In place of calculations or measurements, all entries below give a machine-learned model's estimate of what the named method would yield. Some random noise has been added.

For reference, the estimated HSE06 defect binding energy (pair and separate parts all uncharged, positive means bound) for the 1NN complex of the Mo-on-Si substitution with an interstitial Sc atom in Si2N2O is 5.7 eV.
Our estimated HSE06 estimate of the binding energy (neutral pair relative to its separate neutral parts, positive if bound) for In2O3 (Ia-3) in which the O vacancy has captured an extra Cr atom between lattice sites is about 1.06 eV.
The value we adopt for the estimated HSE06 neutral-state binding energy of zinc-blende GaSb with one Mo atom in an interstitial position sitting right next to a single Mn interstitial is about 2.3 eV.
Property: defect-defect binding energy; system: the nearest-neighbour configuration of one O atom in place of a host As atom and one Al atom in place of a host Ga atom in zinc-blende GaAs (remark: all defects neutral); estimated HSE06 value: 0.4 eV.
We consider W occupying one Si site next to an empty O lattice site in orthorhombic Si2N2O, for which the estimated HSE06 pair stabilization energy (energy saved by combining two neutral defects into a neutral complex) is about 3.0 eV.
Density functional theory with estimated HSE06 puts the binding energy (separated minus paired, all defects neutral) for a single Mo vacancy immediately neighbouring the Sb_Se substitutional defect in monolayer MoSe2 at 1.6 eV.
The estimated HSE06 prediction for the pairing energy (isolated neutral defects minus neutral pair, positive if bound) of As on the N sublattice immediately neighbouring Ni at an interstitial site in bulk hexagonal BN is 0.9 eV.
Our estimated HSE06 estimate of the defect binding energy (pair and separate parts all uncharged, positive means bound) for the Pd_Zr substitutional defect and an extra Pd atom between lattice sites in adjacent positions in the ZrO2 (P21/c) lattice is 4.5 eV.
We report the estimated HSE06 pair dissociation energy (energy needed to split the neutral pair into isolated neutral defects) for a single P vacancy directly beside interstitial Cu in zinc-blende InP as about 1.4 eV.
The entry for the nearest-neighbour pair of Sb at a site normally held by B and substitutional Bi on the N site in bulk hexagonal BN records the estimated HSE06 defect binding energy (pair and separate parts all uncharged, positive means bound) as 2.40 eV.
Evaluating the binding energy (drop in energy from two distant neutral defects to one neutral pair) for substitutional Pd on the Mg site paired with an interstitial B atom at nearest-neighbour distance in MgO with estimated HSE06 gives about 3.52 eV.
